Predictions of a model fitted to DFT for known or invented materials (not calculations).

Y5Ir2Bi in I4/mcm by ML-r²SCAN → lowest plasma frequency 2.02 eV
In₂NiMn in P4/mmm, no. 123 by ML-r²SCAN → lowest plasma frequency 5.17 eV
Ir₂YLaP₂O₂ in P4mm, no. 99 by ML-r²SCAN → lowest plasma frequency 0.53 eV
ordered Sr₂Sb₀.₅As₀.₅ in P4/mmm, no. 123 by ML-r2SCAN+rVV10 → lowest plasma frequency 2.79 eV
Rh₄MgSr₂Ge₃ in P4̄m2, no. 115 by ML-r²SCAN → lowest plasma frequency 3.31 eV
MnCr₃Zr₂ in R3̄m, no. 166 by ML-r²SCAN → lowest plasma frequency 2.46 eV
Ir₂CaGeP in P4/nmm, no. 129 by ML-r²SCAN → lowest plasma frequency 2.68 eV
BaNdMn2Al2Si4 in P1 by ML-r²SCAN → lowest plasma frequency 1.37 eV
ScCe₂Cs₂Se₆ in C2/m, no. 12 by ML-r2SCAN+rVV10 → lowest plasma frequency 0.08 eV
Ga₄CuAg₃Y₂ in P4̄m2, no. 115 by ML-r²SCAN → lowest plasma frequency 5.31 eV
ZnAgIn3 in Cmcm by ML-r²SCAN → lowest plasma frequency 5.96 eV
SiAuPd in P63/mmc by ML-r²SCAN → lowest plasma frequency 5.71 eV
NiCo₂Sb in Pmmn, no. 59 by ML-r²SCAN → lowest plasma frequency 3.56 eV
AlMnScSi₂ in I4̄m2, no. 119 by ML-r²SCAN → lowest plasma frequency 2.33 eV
Mg7Rh2Zn2 in Immm by ML-r²SCAN → lowest plasma frequency 4.43 eV
Zr11Al12Ge4Pd2 in R-3m by ML-r²SCAN → lowest plasma frequency 1.87 eV
Pd₂Cu₁₀Al₄Y₁₃ in P6₃mc, no. 186 by ML-r²SCAN → lowest plasma frequency 1.43 eV
Ag₂CaGe₂ in I4/mmm, no. 139 by ML-r²SCAN → lowest plasma frequency 4.93 eV
BaO₄Pd₂ in P4₂/mnm, no. 136 by ML-r²SCAN → lowest plasma frequency 1.14 eV
Ta6AlTc in I4/mmm by ML-r²SCAN → lowest plasma frequency 3.10 eV
RhNiCo₄ in P6̄, no. 174 by ML-r²SCAN → lowest plasma frequency 5.29 eV
BiSn₃Pt₄Mg₂ in P4̄m2, no. 115 by ML-r²SCAN → lowest plasma frequency 3.47 eV
CaIn3Bi in I4mm by ML-r2SCAN+rVV10 → lowest plasma frequency 4.06 eV
AuNi₈Fe₄Ti₇ in Cmmm, no. 65 by ML-r²SCAN → lowest plasma frequency 2.16 eV